Output of a DFT surrogate for materials that may not exist.

Within ML-r²SCAN with HSE06 band edges, Ru_Pb in lead fluoride sulfate (Pb2(SO4)F2) (C2/c, #15) (in the growth that favours it most) (remark: further charges may be stable) is found to have a formation energy with Fermi level in mid gap of 2.19 eV.
Pt_Zn in TaZnO3F (P-1, #2) (in the growth that favours it most) was studied in ML-r²SCAN with HSE06 band edges (remark: further charges may be stable), where its formation energy with Fermi level in mid gap equals 1.59 eV.
Within ML-r²SCAN with HSE06 band edges, Ni on Co's site in Co2O3 (Pna21) (in the growth that favours it most) (remark: further charges may be stable) is found to have a formation energy with Fermi level in mid gap of 0.51 eV.
Ni_Ga in GaScZnS4 (I-4, #82) (in the growth that favours it most) was studied in ML-r²SCAN with HSE06 band edges (remark: further charges may be stable), where its formation energy with Fermi level in mid gap equals 0.87 eV.